# Properties predicted by machine learning

ML-hybrid DFT (HSE06) gives a nitrogen atom occupying an oxygen lattice site (N_O) in BeZn3O4 [Pmn21] (remark: further charges may be stable) a transition level above valence band (0/-1) of 1.70 eV.
ML-hybrid DFT (HSE06) predicts that a gallium atom occupying a beryllium lattice site (Ga_Be) in BeSiAs2 [I-42d] (remark: further charges may be stable) has a transition level above valence band (0/-1) of 1.88 eV.
ML-r2SCAN+rVV10 with HSE06 band edges predicts that Tb substituting for Ge in Ge1 Se1 [Pnma] (remark: further charges may be stable; 4f levels left out) has a transition level above valence band (0/-1) of 1.35 eV.
ML-hybrid DFT (HSE06) gives a vacancy on the tellurium sublattice (V_Te) in MgCaBaTe3 [R3m] (remark: further charges may be stable) a transition level above valence band (0/-1) of 2.38 eV.
ML-DD-RSH-CAM predicts that a hydrogen interstitial (H_i) in β-CuSCN [P63mc] (remark: further charges may be stable) has a transition level above valence band (0/-1) of 2.11 eV.
ML-hybrid DFT (HSE06) predicts that antisite lithium on the niobium sublattice (Li_Nb) in NbLi3Te4 [P-43m] (remark: further charges may be stable) has a transition level above valence band (0/-1) of 0.95 eV.
ML-r2SCAN+rVV10 with HSE06 band edges predicts that a vacancy on the hydrogen sublattice (V_H) in Co(C4H4N2)(SCN) [P21] (remark: further charges may be stable) has a transition level above valence band (0/-1) of 2.58 eV.
ML-r2SCAN with HSE06 band edges predicts that a vacancy on the potassium sublattice (V_K) in YK3F6 [Pna21] (remark: further charges may be stable) has a transition level above valence band (0/-1) of 2.39 eV.
ML-hybrid DFT (HSE06) predicts that N on Se's site in AgIn2PSe2 [I-4m2] (remark: further charges may be stable) has a transition level above valence band (0/-1) of 0.44 eV.
ML-hybrid DFT (HSE06) gives an aluminum atom occupying a titanium lattice site (Al_Ti) in TiSr6O8 [Fm-3m] (remark: further charges may be stable) a transition level above valence band (0/-1) of 0.96 eV.
ML-hybrid DFT (HSE06) gives a magnesium atom occupying an aluminum lattice site (Mg_Al) in Al2CaSi2O8 [P-1] (remark: further charges may be stable) a transition level above valence band (0/-1) of 1.07 eV.
ML-hybrid DFT (HSE06) predicts that a vacancy on the germanium sublattice (V_Ge) in InGeO3 [P-31m] (remark: further charges may be stable) has a transition level above valence band (0/-1) of 1.47 eV.